Machine-learning estimates, not calculations

crystal, theory, remark, interfacial work of separation [J/m2]
rhenium(0001)–molybdenum monoboride (110) interface, ML-predicted r²SCAN+rVV10, "this method has passed no lab check, and failed one on pairs that react", 4.59
R-3m Ti5Al2C3(0001) on P63/mmc SrIn2P2(0001), ML-predicted r²SCAN+rVV10, this method failed a lab check: work of separation, 3
aluminum tantalate (010) [Pbcn] on a nickel fluoride (110) [P42/mnm] substrate, ML-predicted r²SCAN+rVV10, -, 0.7
iron rhodium (110) [Pm-3m] on a BaPd(111) [Cmcm] substrate, ML-predicted r²SCAN+rVV10, -, 2.1
R3m Sb2TeSe2(0001) on I41/amd CaCrO4(100), ML-predicted r²SCAN+rVV10, -, 0.3
P-6m2 LiPd(10-11) on Cmc21 Al4CO4(110), ML-predicted r²SCAN+rVV10, this method failed a lab check: work of separation, 1.65
Ag(111) on BN(110) (zinc blende structure), ML-predicted r²SCAN+rVV10, this method failed its lab check, 0.94
iron platinum (001) [P4/mmm] on a hafnium tritelluride (001) [P21/m] substrate, ML-predicted r²SCAN+rVV10, -, 2.15
CaGeN2(110) [I-42d] on a hafnium diselenide (0001) [P-3m1] substrate, ML-predicted r²SCAN+rVV10, -, 0.4
zirconium digermanide (010) [Cmcm] on a copper tantalum sulfide (100) [P-43m] substrate, ML-predicted r²SCAN+rVV10, this method failed a lab check: work of separation, 1.43
neodymium monosulfide (100) [Fm-3m] on a Bi2In4S9(001) [P21/m] substrate, ML-predicted r²SCAN+rVV10, this method failed a lab check: work of separation, 1.25
barium(110)–TiAl-terminated Ti3AlN(001) interface, ML-predicted r²SCAN+rVV10, "this method has passed no lab check, and failed one on pairs that react", 1.43
tin(100)–Zr-terminated strontium zirconate (010) interface, ML-predicted r²SCAN+rVV10, this method failed a lab check: a work of adhesion's change between two substrates, 0.69
Pnma SnS(100) on P42/mnm ZnF2(110), ML-predicted r²SCAN+rVV10, -, 0.43
R-3m RbNdS2(10-14) on Fm-3m Li2O(111), ML-predicted r²SCAN+rVV10, -, 0.4
BaMoO3(100) [Pm-3m] on a barium magnesium fluoride (010) [Cmc21] substrate, ML-predicted r²SCAN+rVV10, this method failed a lab check: work of separation, 1.12
I4/mmm Ca4As2O(001) on Fm-3m AgBr(100), ML-predicted r²SCAN+rVV10, -, 1.04
Cr3C(010) [Pnma] on an Ag2BaS2(0001) [P-3m1] substrate, ML-predicted r²SCAN+rVV10, this method failed a lab check: work of separation, 2.41
calcium(111)–palladium silicide (11−21) interface, ML-predicted r²SCAN+rVV10, "this method has passed no lab check, and failed one on pairs that react", 2.39
Pm-3m Ni3Si(100) on Pm-3m YbPd(111), ML-predicted r²SCAN+rVV10, -, 3.31
P63/mmc Tc(10-10) on I4/mcm Ta2Ni(110), ML-predicted r²SCAN+rVV10, -, 5.87
potassium(110)–yttrium fluoride (111) interface, ML-predicted r²SCAN+rVV10, this method failed a lab check: a work of adhesion's change between two substrates, 0.51
niobium carbide (100) [Fm-3m] on a SrMg2Bi2(0001) [P-3m1] substrate, ML-predicted r²SCAN+rVV10, this method failed a lab check: work of separation, 0.93
thulium oxyiodide (001) [P4/nmm] on a copper(I) chloride (110) [F-43m] substrate, ML-predicted r²SCAN+rVV10, -, 0.22
FeNi(101) [P4/mmm] on a tin(110) [I41/amd] substrate, ML-predicted r²SCAN+rVV10, -, 2.44
palladium ditelluride (0001) [P-3m1] on a KYS2(0001) [R-3m] substrate, ML-predicted r²SCAN+rVV10, this method failed a lab check: work of separation, 0.32
Ta2GaC(0001) [P63/mmc] on a NbIr(101) [P4/mmm] substrate, ML-predicted r²SCAN+rVV10, -, 5.18
cobalt aluminide (100) [Pm-3m] on a dinickel silicide (100) [Pnma] substrate, ML-predicted r²SCAN+rVV10, -, 5.24
neodymium monosulfide (100) [Fm-3m] on a Zr2InN(0001) [P63/mmc] substrate, ML-predicted r²SCAN+rVV10, -, 1.94
Im-3m Cs(110) on F-43m AlSb(110), ML-predicted r²SCAN+rVV10, this method failed a lab check: work of separation, 0.74
Ga(010) on Pt-ended PtCoO2(0001) (delafossite structure), ML-predicted r²SCAN+rVV10, "this method has passed no lab check, and failed one on pairs that react", 4.54
vanadium nitride (100) [Fm-3m] on a palladium diarsenide (110) [Pa-3] substrate, ML-predicted r²SCAN+rVV10, -, 1.21